# Predictions of a model fitted to DFT

Task: estimate the ML-hybrid DFT (HSE06) result for KEu2F7 (P2_1/c, No. 14).
Answer: formation energy -3.7 eV per atom

Task: estimate the ML-hybrid DFT (HSE06) result for Ba2CrS3 (P2_1/m, No. 11).
Answer: predicted band gap 1.3 eV

Task: estimate the ML-hybrid DFT (HSE06) result for Ca5Dy3Mn3Ti5Se24 (P1, No. 1).
Answer: formation energy -1.5 eV per atom

Q: What does ML-r2SCAN+rVV10 give for Sc6Co3Mo4N6(102) surface (I-42m, No. 121)?
A: The work function is 3.5 eV.

Task: estimate the ML-r2SCAN with HSE06 band edges result for interstitial Te in SnGe7Te8 (R3m) (in the growth that favours it most) (remark: further charges may be stable).
Answer: formation energy with Fermi level in mid gap 2.3 eV

Q: What does ML-r2SCAN+rVV10 give for BL Nb3SiTe6 (remark: this method failed a lab check)?
A: The work of separation is 0.36 J/m².

Q: What does ML-DFT (r2SCAN) give for Ho3Fe2Ge4 (C2/m, No. 12) (remark: 4f levels left out)?
A: The predicted band gap is 0.0 eV.

Task: estimate the ML-r2SCAN+rVV10 result for RbBeBr3 (C2/m, No. 12).
Answer: hole mass 3.1 m_e

Task: estimate the ML-DFT (r2SCAN) result for ordered Mg0.875Zn0.125Te0.125Se0.875(11-22) surface (P3m1, No. 156).
Answer: adsorption energy of COOH by r2SCAN -0.3 eV

Q: What does ML-DFT (r2SCAN) give for Sc4V2FeIr4 (P2/m, No. 10)?
A: The shear modulus is 78 GPa.

Task: estimate the ML-r2SCAN+rVV10 result for a dilute Si solute in Bi (C2/m).
Answer: heat of solution from its element 1.1 eV

Task: estimate the ML-DD-r2SCANH with spin-orbit coupling result for Rb2GeO2S (P-1).
Answer: predicted band gap 6.1 eV

Q: What does ML-r2SCAN+rVV10 with HSE06 band edges give for R-3m RbErS2(0001) on P63/mmc InSr(0001) (remark: 4f levels left out)?
A: The valence offset (film less substrate) is -0.1 eV.

Q: What does ML-DFT (r2SCAN) give for TaIr3 deposited on c-BN (110)?
A: The interface energy is 4.3 J/m².

Q: What does ML-r2SCAN with HSE06 band edges give for Cl replacing O in Y3ScO6 (R-3, No. 148) (in the growth limit that most favours this defect) (remark: further charges may be stable)?
A: The formation energy with Fermi level in mid gap is -0.2 eV.

Q: What does ML-DFT (r2SCAN) give for amorphous Zr0.51Si0.23Y0.14P0.12 alloy (remark: a learned potential made the glass)?
A: The density is 5.5 g/cm³.